Estimates from a network trained on simulations for real and hypothetical materials:

We ran ML-r2SCAN meta-GGA on pyrochlore Sm2Zr2O7 (300 K) and found that its κ_L (isotopically pure) is 1.70 W/(m K).
When Ca6Si2NF [Fm-3m] is calculated with ML-r2SCAN meta-GGA, the isotopically pure average lattice thermal conductivity at 300 K (r2SCAN, BTE) is 4.1 W/(m K).
When the chromium indium silver selenide Cr6InAg3Se12 [#216] (300 K) is calculated with ML-r2SCAN meta-GGA, the κ_L (isotopically pure) is 3.06 W/(m K).
We ran ML-r²SCAN+rVV10 on the sodium calcium arsenide NaCaAs [#5] and found that its isotopically pure average lattice thermal conductivity at 300 K (r2SCAN, BTE) is 2.22 W/(m K).